compound, symmetry, functional, shear modulus μ [GPa]
Hf5Mn2V3W15, Cm, ML-r2SCAN meta-GGA, 96
Ca2ZnFe4Cu2Ge6, I4/mmm, ML-r2SCAN meta-GGA, 47
Sr2Ca2Zn3Pd, P3m1, ML-r2SCAN meta-GGA, 11
RbIr4Al3Sn, P4/nmm, ML-r2SCAN+rVV10, 40